Estimates for ideal, clean interfaces

{"compound": "Cmcm TaB(001) on R-3 MgTiO3(0001)", "method": "ML-estimated r2SCAN+rVV10", "remark": "this method failed a lab check: work of separation", "W_sep [J m-2]": 1.9}
{"compound": "hexagonal NbN(10-11)/RuAl2(111) interface", "method": "ML-estimated r2SCAN+rVV10", "remark": "this method failed a lab check: work of separation", "W_sep [J m-2]": 3.4}
{"compound": "Ni2Ge(100)/Pd4S(001) interface", "method": "ML-estimated r2SCAN+rVV10", "W_sep [J m-2]": 3.6}
{"compound": "CoSn(10-10)/TbZn(100) interface", "method": "ML-estimated r2SCAN+rVV10", "W_sep [J m-2]": 3.3}
{"compound": "Ni3Sn4(001)/hexagonal NbN(10-10) interface", "method": "ML-estimated r2SCAN+rVV10", "W_sep [J m-2]": 2}
{"compound": "P-31m Ta2N(11-2-1) on P63/m Nb3Te4(10-10)", "method": "ML-estimated r2SCAN+rVV10", "W_sep [J m-2]": 1.8}
{"compound": "MgCu2(111)/Zn(0001) interface", "method": "ML-estimated r2SCAN+rVV10", "W_sep [J m-2]": 2.5}
{"compound": "Rh(111) on ZrSi(111) (FeB structure)", "method": "ML-estimated r2SCAN+rVV10", "remark": "this method has passed no lab check, and failed one on pairs that react", "W_sep [J m-2]": 4.4}
{"compound": "film of Y(0001) on cubic perovskite-structured SrMoO3(110)", "method": "ML-estimated r2SCAN+rVV10", "remark": "this method has passed no lab check, and failed one on pairs that react", "W_sep [J m-2]": 3}
{"compound": "Nb3Al2C(110)/cubic C(110) interface", "method": "ML-estimated r2SCAN+rVV10", "remark": "this method failed a lab check: work of separation", "W_sep [J m-2]": 4.3}
{"compound": "Pm-3m YZn(100) on Ibam Ti6Ge5(010)", "method": "ML-estimated r2SCAN+rVV10", "W_sep [J m-2]": 2.8}
{"compound": "PrMg2(111)/CaTe(100) interface", "method": "ML-estimated r2SCAN+rVV10", "remark": "this method failed a lab check: work of separation", "W_sep [J m-2]": 0.8}
{"compound": "P42/mnm TiO2(100) on Fm-3m PbSe(100)", "method": "ML-estimated r2SCAN+rVV10", "W_sep [J m-2]": 0.3}
{"compound": "Re(0001)/TiGe2(111) interface", "method": "ML-estimated r2SCAN+rVV10", "W_sep [J m-2]": 3.7}
{"compound": "film of Nb(110) on Re-terminated rhenium diboride-structured ReB2(0001)", "method": "ML-estimated r2SCAN+rVV10", "remark": "this method has passed no lab check, and failed one on pairs that react", "W_sep [J m-2]": 5.4}
{"compound": "K(110)/TaB2(10-11) interface", "method": "ML-estimated r2SCAN+rVV10", "W_sep [J m-2]": 1}
{"compound": "MnO2(100)/BeS(110) interface", "method": "ML-estimated r2SCAN+rVV10", "W_sep [J m-2]": 0.8}
{"compound": "TbHg(110)/CaGe2O5(10-1) interface", "method": "ML-estimated r2SCAN+rVV10", "remark": "this method failed a lab check: work of separation", "W_sep [J m-2]": 2.6}
{"compound": "P42/mnm CoGa3(111) on P63/mmc MoSe2(0001)", "method": "ML-estimated r2SCAN+rVV10", "remark": "this method failed a lab check: work of separation", "W_sep [J m-2]": 0.6}
{"compound": "hexagonal CdSe(10-10)/Ge2Sb2Te5(0001) interface", "method": "ML-estimated r2SCAN+rVV10", "W_sep [J m-2]": 0.3}
{"compound": "IrSi(011)/TbZn(111) interface", "method": "ML-estimated r2SCAN+rVV10", "W_sep [J m-2]": 3.4}
{"compound": "I4/m Ti5Se4(110) on Fm-3m Au(111)", "method": "ML-estimated r2SCAN+rVV10", "W_sep [J m-2]": 1.3}
{"compound": "Sc2C(01-11)/FeB(110) interface", "method": "ML-estimated r2SCAN+rVV10", "W_sep [J m-2]": 3.7}
{"compound": "ScPd3(111)/TaTe2(20-1) interface", "method": "ML-estimated r2SCAN+rVV10", "W_sep [J m-2]": 1.5}
{"compound": "ThP(100)/Ru(10-10) interface", "method": "ML-estimated r2SCAN+rVV10", "W_sep [J m-2]": 4}
{"compound": "Fd-3m La2Zr2O7(110) on Pnma CaTiO3(001)", "method": "ML-estimated r2SCAN+rVV10", "W_sep [J m-2]": 1}
{"compound": "R-3m Ba2NF(01-12) on P-4m2 AlInP2(100) [zincblende (110)]", "method": "ML-estimated r2SCAN+rVV10", "W_sep [J m-2]": 0.5}
{"compound": "RbTbSe2(10-11)/FeP2(010) interface", "method": "ML-estimated r2SCAN+rVV10", "W_sep [J m-2]": 0.3}
{"compound": "Nb3Au(100)/CaF2(110) interface", "method": "ML-estimated r2SCAN+rVV10", "remark": "this method failed a lab check: work of separation", "W_sep [J m-2]": 1.1}
{"compound": "Pbcn BiVO4(010) on Pca21 HfO2(100)", "method": "ML-estimated r2SCAN+rVV10", "W_sep [J m-2]": 1.7}
{"compound": "CoSi(100)/K2O(110) interface", "method": "ML-estimated r2SCAN+rVV10", "remark": "this method failed a lab check: work of separation", "W_sep [J m-2]": 1.3}
{"compound": "Sn(110)/BaGeO3(001) interface", "method": "ML-estimated r2SCAN+rVV10", "remark": "this method failed a lab check: work of separation", "W_sep [J m-2]": 0.5}